Surrogate-model predictions for materials that may not exist (not first-principles results)

| Crystal | Symmetry | Case | Functional | Remark | Result |
|---|---|---|---|---|---|
| F-43m GaSb(110) on Fm-3m Rb2O(110) | - | - | ML-r²SCAN+rVV10 with HSE06 band edges | - | valence offset (film less substrate) 1.59 eV |
| Ni(001) on a CeO2(111) substrate | - | - | ML-r²SCAN+rVV10 with HSE06 band edges | - | electron barrier 0.82 eV |
| CsCrNbO6 | P312 | - | ML-DFT (r2SCAN) | - | formation energy -2.27 eV/atom |
| P4_2/mnm RuO2(110) on Pm-3m PbTiO3(110) | - | - | ML-r²SCAN+rVV10 with HSE06 band edges | this method failed a lab check | electron barrier 1.29 eV |
| Ge14Si6Sb55Te25 glass (at.%) | - | - | ML-r²SCAN+rVV10 | a learned potential made the glass | density 5.73 g/cm³ |
| RbCdRhBr6 | P312 | - | ML-r²SCAN+rVV10 | - | hole mass 7.0 m_e |
| P6_3/mmc Ta2AlC(0001)/P4/mmm BaNb4O6(001) stack | - | - | ML-r²SCAN+rVV10 | this method failed a lab check | work of separation 2.27 J/m² |
| Ga0.6875Al0.3125As–Si heterointerface, coherently strained to (001)-oriented InP | - | - | ML-HSE06 + spin-orbit coupling | this method failed a lab check | electron barrier from the first layer into the second -0.64 eV |
| CuPd(110) on a MoN-terminated MoN(11−20) substrate | - | - | ML-r²SCAN+rVV10 | this method failed a lab check | work of separation 3.19 J/m² |
| Ir | Fm-3m | dilute Ta solute | ML-DFT (r2SCAN) | - | heat of solution from its element -2.35 eV |
| Mn3In7Fe6Si5 | Cm | - | ML-DFT (r2SCAN) | - | formation energy -0.03 eV/atom |
| Mg5Sc5Sb4 | Fmm2 | - | ML-DFT (r2SCAN) | - | bulk modulus 61 GPa |
| amorphous Ca32Si31B19Mo18 oxide | - | - | ML-DFT (r2SCAN) | a learned potential made the glass | static dielectric constant 8.4 |
| GdMn2CuNi3Ge3 | P1 | - | ML-DFT (r2SCAN) | - | predicted band gap 0.00 eV |
| Ta2RuPd6 | C2/m | - | ML-DFT (r2SCAN) | - | bulk modulus 221 GPa |
| Zn3Cr8Ge11 | P4_332 | - | ML-DFT (r2SCAN) | - | predicted band gap 0.00 eV |